# Neural-network predictions for materials that may not exist

Mn2Pt5Ga (space group Pbam, orthorhombic) by ML-r²SCAN => spin polarisation of current 47 %
Mn2Ni (space group Cmcm, orthorhombic) by ML-r²SCAN => spin polarisation of current 21 %
Y2Ni4OGa3 (space group P-4m2, tetragonal) by ML-r²SCAN => spin polarisation of current 13 %
Ni6BiSi (space group P4/mmm, tetragonal) by ML-r²SCAN => spin polarisation of current 28 %
Ni3Cu (space group Pmmm, orthorhombic) by ML-r²SCAN => spin polarisation of current 47 %
Y4Ni2Ru (space group C2/m, monoclinic) by ML-r²SCAN => spin polarisation of current 1 %
CeFeAs (space group I4/mmm, tetragonal) by ML-r²SCAN => spin polarisation of current -9 %
PaNiAg4 (space group P3, trigonal) by ML-r²SCAN => spin polarisation of current -17 %
Rh2CoSn3 (space group Cmmm, orthorhombic) by ML-r²SCAN => spin polarisation of current 27 %
Ca5Cu2Si2 (space group Ima2) by ML-r²SCAN => spin polarisation of current -1 %
Y36MgZn3Ru18 (space group P-4, tetragonal) by ML-r²SCAN => spin polarisation of current -4 %
Fe3Mg2Pt3 (space group Immm, orthorhombic) by ML-r²SCAN => spin polarisation of current 54 %
V6GaBi (space group Pm-3, cubic) by ML-r²SCAN => spin polarisation of current -11 %
MgSrFe4 (space group F-43m) by ML-r²SCAN => spin polarisation of current 47 %
La3Cu2In (space group P4/mmm, tetragonal) by ML-r²SCAN => spin polarisation of current -11 %
Sr2MnPd3As4 (space group P-4m2) by ML-r²SCAN => spin polarisation of current 15 %